Estimates, from a fitted model

For each compound: ML-estimated low-frequency dielectric constant; ML-estimated incompressibility [GPa]; ML-estimated fundamental band gap [eV]; ML-estimated total thermal conductivity [W/(m K)]; ML-estimated coefficient of linear thermal expansion [ppm/°C]
GaBeSiHO5: 7.0 130 6.77 6.1 6.5
Cu2Sr3Ta4O15: 25.5 130 2.42 2.11 8.3
Ca4Gd0.97Ho0.03B3O10: 10.6 110 6.08 2.14 7.3
MgLiF3 (Pnma, orthorhombic): 8.2 80 11.80 5.9 20.6
MoAgRbO4: 7.5 35 3.39 0.86 22.7
PbTi2BaO6: 327 100 3.37 2.29 8.8
Ta2V2Ca5O15 (P-3m1, trigonal): 16.6 90 3.33 1.66 8.8
SmGaO3: 19.6 190 4.94 6.1 9.3
Zr2Tb2S2O5: 21.7 130 3.11 3.09 7.3
NbV3Ba5O15: 12.7 61 3.25 1.41 13.2
SnBaS3: 16.4 53 1.69 1.02 13.8
SnTa2MgBa4O12: 22.7 140 4.25 2.47 9.2
W2EuLiO8: 13.5 110 3.83 3.34 9.7
PtSb1.17Sn0.83: 32.1 130 0.28 3.51 10.4
V4CuNa2O12: 10.0 49 1.86 2.25 13.1
PbZr0.13Ti0.87O3 (P4mm, tetragonal): 134 75 3.67 1.99 6.3
WMoBiRbO8: 25.7 57 3.05 1.20 13.5
Ba2Sr3Nb4O15: 56 110 3.81 1.29 12.0
Hg2ClO5F: 12.0 47 3.88 1.05 25.0
NdSnTaO6: 22.2 160 4.02 3.97 5.3
NbHoBa2O6: 39.4 150 3.80 3.00 7.6
ScOCl: 9.4 43 5.73 8.3 11.8
MnCl: 8.1 26 3.01 2.65 25.9
Sr5Ta0.8Nb3.2O15: 41.2 130 4.02 1.41 11.1